- lithium beryllium nitride (LiBe<sub>4</sub>N<sub>3</sub>) (P-62m, #189): ML-r2SCANh ε<sub>∞</sub> 4.1
- sodium protactinium nitride (NaPaN<sub>2</sub>) (I4<sub>1</sub>/amd, #141): ML-HSE06 ε<sub>∞</sub> 6.0
- CsTlFeCrVO5(PO4) (C2/m): ML-HSE06 ε<sub>∞</sub> 3.4
- NaSb<sub>2</sub>TaSi<sub>2</sub>O<sub>10</sub> (P-1, #2): ML-r²SCAN ε<sub>∞</sub> (r2SCAN) 3.7
- Sr<sub>6</sub>Ca<sub>12</sub>Ti<sub>2</sub>As<sub>6</sub>O<sub>13</sub> (R3m, #160): ML-HSE06 ε<sub>∞</sub> 5.3
- LaYIn4Ga2N8 (I-42m): ML-r²SCAN ε<sub>∞</sub> 7.2
- Hf2SnPbO6 (Pnma): ML-r2SCAN and r2SCAN+rVV10 ε<sub>∞</sub> 5.6
- Sb<sub>2</sub>Se<sub>2</sub>Te (R-3m, #166): ML-r²SCAN ε<sub>∞</sub> (r2SCAN) 27